Surrogate-model predictions

* diamond-cubic carbon, ruthenium diffusing interstitially, charge state +1: ML-predicted HSE06 hybrid DFT migration barrier 2.65 eV
* TiO2 (P42/mnm), Te migration by the vacancy mechanism, rutile, on O's site, paired with a vacancy of O, charge +2: surrogate r2SCAN meta-GGA migration barrier 2.2 eV
* GaP (F-43m), Si migration by the vacancy mechanism, zinc-blende, on P's site, paired with a vacancy of P, charge +2: ML-predicted r2SCAN meta-GGA migration barrier 2.54 eV
* 4H-silicon carbide, nitrogen diffusing interstitially, charge state +3: ML-predicted r2SCAN meta-GGA migration barrier 1.59 eV
* hexagonal lanthanum oxide, vacancy-assisted diffusion of substitutional copper on lanthanum sites, charge state -5: ML-estimated r2SCAN meta-GGA migration barrier 1.31 eV
* BeO (P63mc), P migration by the interstitial mechanism, wurtzite, charge +1: ML-estimated r2SCAN meta-GGA migration barrier 1.62 eV
* tetragonal tin monoxide, chromium diffusing interstitially, charge state +1: surrogate HSE06 hybrid DFT migration barrier 0.69 eV
* gallium nitride, vacancy-assisted diffusion of substitutional copper on gallium sites, charge state -5: estimated r2SCAN meta-GGA migration barrier 2.04 eV
* rutile germanium dioxide, vacancy-assisted diffusion of substitutional bromine on oxygen sites, charge state +1: surrogate r2SCAN meta-GGA migration barrier 3.59 eV
* rutile tin dioxide, silicon diffusing interstitially, charge state +2: estimated r2SCAN meta-GGA migration barrier 1.09 eV
* Ru (P63/mmc), Sb migration by the vacancy mechanism, hcp, on Ru's site, paired with a vacancy of Ru: ML-r2SCAN meta-GGA migration barrier 2.45 eV
* silicon, vacancy-assisted diffusion of substitutional lutetium on silicon sites, charge state +1: estimated r2SCAN meta-GGA migration barrier 2.45 eV